* CuAlZrS4 (P4122), S on Zr's site, in the growth that favours it most: ML-r2SCAN with HSE06 band edges (remark: further charges may be stable) defect formation enthalpy with the Fermi energy at midgap 2.42 eV
* rhombohedral YSc₃Se₆ (R3, no. 146), native selenium interstitial, optimal growth conditions for forming the defect: ML-r2SCAN+rVV10 with HSE06 band edges (remark: further charges may be stable) defect formation enthalpy with the Fermi energy at midgap 1.25 eV
* InGaSe3 (Cmc21), In on Ga's site, in the growth that favours it most: ML-r2SCAN+rVV10 with HSE06 band edges (remark: further charges may be stable) defect formation enthalpy with the Fermi energy at midgap 0.15 eV
* monoclinic Sr₂In₂O₅ (C2/m, no. 12), substitutional praseodymium impurity at the strontium site, optimal growth conditions for forming the defect: ML-r2SCAN with HSE06 band edges (remark: further charges may be stable) defect formation enthalpy with the Fermi energy at midgap -0.87 eV